Estimated by a model fitted to DFT

L12 ScRh$_3$ (110)/rock-salt KF (100); estimated r2SCAN+rVV10 (remark: this method failed a lab check: work of separation); work of separation: 0.8 J/m²
P-6m2 LiPd(0001) on I4/mcm Zr2Si(101); estimated r2SCAN+rVV10; work of separation: 3.5 J/m²
hexagonal WN (10$\bar{1}$0)/orthorhombic PdP$_2$O$_6$ (010); estimated r2SCAN+rVV10 (remark: this method failed a lab check: work of separation); work of separation: 0.9 J/m²
monoclinic Ta$_2$Se$_3$ (10$\bar{1}$)/tetragonal TaTe$_4$ (100); estimated r2SCAN+rVV10; work of separation: 0.3 J/m²
orthorhombic Ir$_2$Si (001)/rutile IrO$_2$ (100); estimated r2SCAN+rVV10; work of separation: 2.9 J/m²
P42/n Nb3Si(100) on Cmcm Hf3AlN(021); estimated r2SCAN+rVV10; work of separation: 4 J/m²
hexagonal Tc (10$\bar{1}$0)/cubic TiCoSb (110); estimated r2SCAN+rVV10 (remark: this method failed a lab check: work of separation); work of separation: 3.5 J/m²
interface between Li (110) and CaCO$_3$ (10$\bar{1}$4) (calcite structure); estimated r2SCAN+rVV10 (remark: this method failed a lab check: a work of adhesion's change between two substrates); work of separation: 0.7 J/m²
triclinic Nb$_2$Se$_9$ (001)/monoclinic Ga$_2$O$_3$ (100); estimated r2SCAN+rVV10; work of separation: 0.2 J/m²
L12 NbIr$_3$ (111)/C15 ScNi$_2$ (111); estimated r2SCAN+rVV10; work of separation: 4.9 J/m²
P-3m1 MgBe2N2(0001) on R-3 MgPdF6(0001); estimated r2SCAN+rVV10; work of separation: 2.8 J/m²
NaCl-type ThGe (100)/cubic RuAl (100); estimated r2SCAN+rVV10; work of separation: 5.3 J/m²
B2 HoMg (110)/cubic Si (100); estimated r2SCAN+rVV10 (remark: this method failed a lab check: work of separation); work of separation: 2.7 J/m²
cubic LaPt$_2$ (100)/cubic CaSe (100); estimated r2SCAN+rVV10 (remark: this method failed a lab check: work of separation); work of separation: 1 J/m²
Cmcm CaTi2O4(001) on Pnma Ni2Ge(001); estimated r2SCAN+rVV10; work of separation: 1.9 J/m²
cubic NiMnSb (110)/cubic TiPtGe (100); estimated r2SCAN+rVV10 (remark: this method failed a lab check: work of separation); work of separation: 2.4 J/m²
F-43m LuNiSb(100) on P42/mnm MgH2(100); estimated r2SCAN+rVV10; work of separation: 1.3 J/m²
cubic BAs (110)/rhombohedral CuInO$_2$ (11$\bar{2}$0); estimated r2SCAN+rVV10; work of separation: 2.1 J/m²
P21/m Ir4Si5(10-1) on Pnma SrCaSi(100); estimated r2SCAN+rVV10 (remark: this method failed a lab check: work of separation); work of separation: 1.7 J/m²
α-Ti$_2$Se (100)/B2 HoRh (110); estimated r2SCAN+rVV10; work of separation: 2.9 J/m²
C49 ZrSi$_2$ (021)/B2 YAg (110); estimated r2SCAN+rVV10; work of separation: 2.5 J/m²
tetragonal Nb$_3$B$_2$ (110)/tetragonal Mo$_3$B$_2$ (100); estimated r2SCAN+rVV10; work of separation: 5.5 J/m²
cubic ZnS (110)/rhombohedral Sr$_3$P$_2$O$_8$ (01$\bar{1}$2); estimated r2SCAN+rVV10; work of separation: 1.1 J/m²
interface between Nb (110) and CdF$_2$ (110) (fluorite structure); estimated r2SCAN+rVV10 (remark: this method failed a lab check: a work of adhesion's change between two substrates); work of separation: 2.5 J/m²